crystal  symmetry  functional  isochoric specific heat at 298 K [J/(g K)]
Sc5GaSn3  P63/mcm  ML-DFT (r2SCAN)  0.33
BeCr5Te8  F-43m  ML-DFT (r2SCAN)  0.25
LuIn2  I4/mmm  ML-DFT (r2SCAN)  0.18
MgNi2O3  Fm-3m  ML-r²SCAN+U  0.62
YNbO4  Pbcn  ML-DFT (r2SCAN)  0.46
NaFe2Se3  Cmcm  ML-r²SCAN+rVV10  0.38
Li3La3(BO3)4  P63mc  ML-DFT (r2SCAN)  0.54
BaAgS3  P21  ML-r²SCAN+rVV10  0.34
Ti8V2B4MoS6  Cm  ML-DFT (r2SCAN)  0.52
Ca2YSbO6  R3  ML-DFT (r2SCAN)  0.51
CuCrGeS4  Imma  ML-DFT (r2SCAN)  0.49
Mg2Cd3TeSe4  I-4m2  ML-r²SCAN+rVV10  0.29
ScMoCo2SiAs  P63mc  ML-r²SCAN+rVV10  0.37
BaSi2O5  Cmce  ML-DFT (r2SCAN)  0.48
C9H17NO2  P-1  ML-DFT (r2SCAN)  1.4
LaPr2Te3H2Cl  Pca21  ML-DFT (r2SCAN)  0.22
MnB10O16  R3m  ML-DFT (r2SCAN)  0.75
Cs2NiAs4O12  P4/mmm  ML-DFT (r2SCAN)  0.42
CaAgIn  Pnma  ML-DFT (r2SCAN)  0.28
AgBiTeSe  I212121  ML-r²SCAN+rVV10  0.19
Ni4Nb2O9  P-3c1  ML-r²SCAN+U  0.51
Ti5Sb4Te  I4/m  ML-r²SCAN+rVV10  0.28
Ba2AuP  Cmcm  ML-DFT (r2SCAN)  0.19
Ba4Ta2O9  P-3c1  ML-DFT (r2SCAN)  0.29
Zr11ScGe8C  P3m1  ML-DFT (r2SCAN)  0.30
In16Fe3O21  I422  ML-r²SCAN+U  0.36
kesterite-type Cu2ZnGeTe4  -  ML-r²SCAN+rVV10  0.25
Ca3BCNCl2  Pnma  ML-DFT (r2SCAN)  0.71
YSF  P4/nmm  ML-DFT (r2SCAN)  0.48
AsS  P-1  ML-r²SCAN+rVV10  0.42
Mg5SnO6  C2/m  ML-DFT (r2SCAN)  0.71
SrZnTi2O6  Pmc21  ML-DFT (r2SCAN)  0.57